compound & symmetry & functional & result \\
\hline
EuTiSi(PO4)2 & P-1, no. 2 & ML-HSE06 hybrid DFT & high-frequency dielectric constant 2.91 \\
Ba2InNbO6 & Fm-3m & ML-HSE06 hybrid DFT & high-frequency dielectric constant 4.27 \\
Ba3Lu6W10O42 & Fm-3m, no. 225 & ML-r2SCAN meta-GGA & clamped-ion permittivity ε∞ computed with the r2SCAN functional 3.48 \\
KBaAmWO6 & F-43m & ML-r2SCAN meta-GGA & clamped-ion permittivity ε∞ computed with the r2SCAN functional 5.46 \\
C20H15NO3 & P-1, no. 2 & ML-HSE06 hybrid DFT & high-frequency dielectric constant 3.09 \\
CsSF5 & P42/mnm & ML-r2SCAN meta-GGA & high-frequency dielectric constant 2.14 \\
Zn3Sn3N4O4 & C2, no. 5 & ML-GGA-PBEsol & high-frequency dielectric constant 7.11 \\
Na4SrSb2 & R-3, no. 148 & ML-r2SCAN meta-GGA & clamped-ion permittivity ε∞ computed with the r2SCAN functional 7.38 \\
Ge2O3 & C2/m, no. 12 & ML-HSE06 hybrid DFT & high-frequency dielectric constant 3.87 \\
MgTi2BeO6 & R-3 & ML-HSE06 hybrid DFT & high-frequency dielectric constant 4.25 \\
Sr5Ti4O13 & Cmc2_1, no. 36 & ML-r2SCAN meta-GGA & clamped-ion permittivity ε∞ computed with the r2SCAN functional 5.01 \\
Ba2Y2O5 & P2_1/c, no. 14 & ML-r2SCAN meta-GGA & high-frequency dielectric constant 3.88 \\
LaTcSbO6 & P-31c, no. 163 & ML-HSE06 hybrid DFT & high-frequency dielectric constant 4.19 \\
zinc diphosphide & C2/c, no. 15 & ML-r2SCAN and r2SCAN+rVV10 & high-frequency dielectric constant 9.9 \\
SbMo2AsO8F2 & P-1, no. 2 & ML-HSE06 hybrid DFT & high-frequency dielectric constant 3.99 \\
ordered In0.5Al0.5Br2 & P2_1/c, no. 14 & ML-r2SCAN meta-GGA & clamped-ion permittivity ε∞ computed with the r2SCAN functional 3.51 \\